{"formula": "glassy Fe-P-Zr (7 at.% P and 7 at.% Zr, balance Fe)", "xc": "ML-r2SCAN", "remark": "a learned potential made the glass", "energy of formation from the elements [eV per atom]": 0.00}
{"formula": "SiLaON glass (32.6 at.% Si, 7.2 at.% La, 28.9 at.% O and 31.3 at.% N)", "xc": "ML-r2SCAN+rVV10", "remark": "a learned potential made the glass", "energy of formation from the elements [eV per atom]": -2.08}
{"formula": "germanium lead hafnium silicon oxide glass (Pb/(Ge+Pb+Hf+Si) = 0.28, Hf/(Ge+Pb+Hf+Si) = 0.19, Si/(Ge+Pb+Hf+Si) = 0.07)", "xc": "ML-r2SCAN+rVV10", "remark": "a learned potential made the glass", "energy of formation from the elements [eV per atom]": -2.20}
{"formula": "IGZO glass (Ga:Zn:In = 45:29:26)", "xc": "ML-r2SCAN+rVV10", "remark": "a learned potential made the glass", "energy of formation from the elements [eV per atom]": -1.83}
{"formula": "MgLaON glass (51.6 at.% Mg, 3.9 at.% La, 18.7 at.% O and 25.8 at.% N)", "xc": "ML-r2SCAN+rVV10", "remark": "a learned potential made the glass", "energy of formation from the elements [eV per atom]": -1.53}
{"formula": "zirconium strontium aluminum hafnium oxide glass (Sr/(Zr+Sr+Al+Hf) = 0.25, Al/(Zr+Sr+Al+Hf) = 0.25, Hf/(Zr+Sr+Al+Hf) = 0.19)", "xc": "ML-r2SCAN+rVV10", "remark": "a learned potential made the glass", "energy of formation from the elements [eV per atom]": -3.50}
{"formula": "amorphous Co57Fe30Nb7Ta6", "xc": "ML-r2SCAN", "remark": "a learned potential made the glass", "energy of formation from the elements [eV per atom]": 0.07}
{"formula": "HfMgON glass (32.2 at.% Hf, 5.7 at.% Mg, 45.9 at.% O and 16.1 at.% N)", "xc": "ML-r2SCAN+rVV10", "remark": "a learned potential made the glass", "energy of formation from the elements [eV per atom]": -3.09}
{"formula": "amorphous Hf19Co32B49", "xc": "ML-r2SCAN", "remark": "a learned potential made the glass", "energy of formation from the elements [eV per atom]": -0.35}
{"formula": "AlZnON glass (38.5 at.% Al, 2.9 at.% Zn, 54.5 at.% O and 4.1 at.% N)", "xc": "ML-r2SCAN+rVV10", "remark": "a learned potential made the glass", "energy of formation from the elements [eV per atom]": -2.99}
{"formula": "tin boron oxide glass (B/(Sn+B) = 0.26)", "xc": "ML-r2SCAN+rVV10", "remark": "a learned potential made the glass", "energy of formation from the elements [eV per atom]": -1.87}
{"formula": "glassy Fe-B-P-Zr (17 at.% B, 8 at.% P and 6 at.% Zr, balance Fe)", "xc": "ML-r2SCAN", "remark": "a learned potential made the glass", "energy of formation from the elements [eV per atom]": -0.09}
{"formula": "amorphous Zr64P36 oxide", "xc": "ML-r2SCAN+rVV10", "remark": "a learned potential made the glass", "energy of formation from the elements [eV per atom]": -3.23}
{"formula": "amorphous H37B21N28Ta14 at 1.959 g/cm³", "xc": "ML-r2SCAN+rVV10", "remark": "a learned potential made the glass", "energy of formation from the elements [eV per atom]": -0.68}
{"formula": "Ge-Te-In glass (27 at.% Te and 21 at.% In, balance Ge)", "xc": "ML-r2SCAN+rVV10", "remark": "a learned potential made the glass", "energy of formation from the elements [eV per atom]": 0.00}
{"formula": "amorphous Ca40Zn33W20As7 oxide", "xc": "ML-r2SCAN+rVV10", "remark": "a learned potential made the glass", "energy of formation from the elements [eV per atom]": -2.43}